Machine-learning estimates, not calculations

* α-Al2O3, Zr_Al-Cr_i pair: estimated HSE06 (remark: shallow levels aren't counted) +1/0 ionization level above the VBM 5.86 eV
* zinc-blende GaP, beryllium interstitial beside yttrium in place of one gallium atom: ML-estimated HSE06 (remark: shallow levels aren't counted) thermodynamic charge transition level (+2/0) from the valence band 1.29 eV
* α-quartz SiO2, complex of B at a Si site and Si on the O site: surrogate HSE06 (remark: shallow levels aren't counted) transition level above valence band (+1/0) 4.25 eV
* β-Si3N4, aluminum replacing a silicon atom paired with a rhenium atom occupying a silicon site: ML-predicted HSE06 binding energy of the -2 complex -0.43 eV
* SiC (P63mc), Mg substituting C and migrating via a C vacancy in the +2 charge state, 4H: surrogate HSE06 kinetic barrier to long-range diffusion 4.14 eV
* beta-Ga2O3 (C2/m), Li on Ga's site next to W on Ga's site: ML-estimated HSE06 binding energy (attraction positive) for Li_Ga(-2) + W_Ga(+2) → Li_Ga–W_Ga(0) 1.89 eV
* Hf0.5Zr0.5O2 in hafnia's polar orthorhombic form, with Hf and Zr in alternate (001) planes, complex of Be substituting for Zr and Ti at a Hf site: ML-predicted HSE06 complex binding energy for total charge -1 0.28 eV
* m-ZrO2, substitutional C on the O site adjacent to Zn on the Zr sublattice: ML-HSE06 (remark: shallow levels aren't counted) ε(+6/+4) above the valence band maximum 0.26 eV
* MgO (Fm-3m), substitutional Ca on the Mg site with the Sc_Mg substitutional defect as its nearest neighbour: ML-estimated HSE06 (remark: shallow levels aren't counted) (+1/0) level measured from the valence band maximum 6.19 eV
* bulk hexagonal BN, interstitial Pt atom, q = +2: ML-predicted r2SCAN diffusion barrier 0.54 eV
* crystalline InGaZnO4, with Ga and Zn ordered in rows, Be on Ga's site next to Sr on In's site: estimated HSE06 Fermi-level-dependent binding energy at the valence band's top 0.7 eV
* polar orthorhombic HfO2, complex of As at an O site and F on the O site: surrogate HSE06 (remark: shallow levels aren't counted) transition level above valence band (+2/0) 2.35 eV
* SiGe, ordered as zinc blende (the real alloy is random), B_Si-Ni_Ge pair: estimated HSE06 (remark: shallow levels aren't counted) -1/-2 level, VBM-referenced 0.95 eV
* diamond (C), Si on C's site next to interstitial Fe: ML-HSE06 (remark: shallow levels aren't counted) distance of the +2/+1 level below the conduction band 4.42 eV
* TiSi2, substitutional Zn on the Si sublattice diffusing with a Si vacancy, C54: ML-r2SCAN hopping barrier for long-range diffusion 1.06 eV
* hafnon (HfSiO4), substitutional scandium on the hafnium sublattice paired with substitutional titanium on the hafnium sublattice: surrogate HSE06 (remark: shallow levels aren't counted) ε(-2/-3) − E_V 6.66 eV
* bixbyite In2O3, Al in place of one In atom paired with As replacing an O atom: surrogate HSE06 (remark: shallow levels aren't counted) thermodynamic +5/+3 level above the valence band 1.18 eV
* wurtzite GaN, 1NN complex of a single Co interstitial with O occupying one N site: ML-predicted HSE06 neutral binding energy -0.07 eV
* α-SnO (P4/nmm), single Si atom replacing O immediately neighbouring substitutional N on the O site: ML-estimated HSE06 (remark: shallow levels aren't counted) CBM-referenced depth of ε(+4/+3) 0.56 eV
* ZnTe (F-43m), migration of interstitial H, zinc-blende, charge -1: ML-estimated r2SCAN rate-limiting migration barrier 0.81 eV
* B4 ZnO, complex of a C atom occupying an O site and a Li_Zn substitution: ML-estimated HSE06 complex binding energy with E_F at mid-gap 0.76 eV
* CuAu-I ordered InGaAs2, Mg_Ga-Ta_Ga pair, an ordered alloy: ML-HSE06 binding energy (positive if they attract) (Mg_Ga(-1) + Ta_Ga(+1) → Mg_Ga–Ta_Ga(0)) 0.32 eV
* rutile SnO2, Y_Sn–V_Sn complex, q = -5: ML-HSE06 migration barrier 2.61 eV
* silicon, Ge_Si-Pd_Si complex: ML-HSE06 energy released by the reaction Ge_Si(0) + Pd_Si(+2) → Ge_Si–Pd_Si(+2) 0.04 eV
* zinc-blende InP, Se substituting for P with substitutional Ag on the In site as its nearest neighbour: ML-estimated HSE06 (remark: shallow levels aren't counted) thermodynamic 0/-1 level above the valence band 0.26 eV
* orthorhombic Si2N2O, Sb at a site normally held by Si adjacent to one N atom in place of a host O atom: surrogate HSE06 binding energy of the complex formed via N_O(0) + Sb_Si(+1) → N_O–Sb_Si(+1) 0.33 eV
* bulk 2H-MoS2, Si at a site normally held by Mo and the Se_S substitutional defect side by side: ML-predicted HSE06 binding energy (positive if they attract) (Fermi level at the conduction band's bottom) -0.02 eV
* La2O3 (P-3m1), P migration by the vacancy mechanism, hexagonal, on O's site, paired with a vacancy of O, charge -1: surrogate HSE06 migration barrier 2.82 eV
* anatase TiO2, C_O-C_Ti complex: ML-estimated HSE06 binding energy of the +1 complex 2.63 eV
* rhombohedral LaAlO3, complex of Zn substituting for Al and the In_Al substitutional defect at nearest-neighbour separation: estimated HSE06 (remark: shallow levels aren't counted) ε(+2/+1) above the valence band maximum 0.19 eV
* tetragonal SrTiO3, Lu on Ti's site next to Sb on Ti's site: ML-HSE06 equilibrium binding energy at the conduction band's bottom -0.13 eV
* cubic CaF2, Ge on Ca's site next to Y on Ca's site: ML-predicted HSE06 binding energy, neutral complex from neutral partners 1.7 eV